# Surrogate-model predictions for real and hypothetical materials (not simulated directly)

[ML-r2SCAN+rVV10] ScBiPdSe3 in Cmcm: T_vis of a 10 nm film = 23.0 %
[ML-DFT (r2SCAN)] La3Ir2Pd2Ge4 in Immm: T_vis of a 10 nm film = 34.1 %
[ML-DFT (r2SCAN)] tetragonal AuHf2Ru in P4/mmm: T_vis of a 10 nm film = 33.9 %
[ML-DFT (r2SCAN)] hexagonal Ag3BaZn in P63/mmc: T_vis of a 10 nm film = 31.9 %
[ML-DFT (r2SCAN)] La4RhHf in P21/m: T_vis of a 10 nm film = 23.0 %
[ML-DFT (r2SCAN)] tetragonal Na5Se in P4/mmm: T_vis of a 10 nm film = 78.0 %
[ML-DFT (r2SCAN)] trigonal Ca9NiSi2Zn3Zr6 in P312: T_vis of a 10 nm film = 32.5 %
[ML-DFT (r2SCAN)] orthorhombic Ca2GaSi in Amm2: T_vis of a 10 nm film = 27.3 %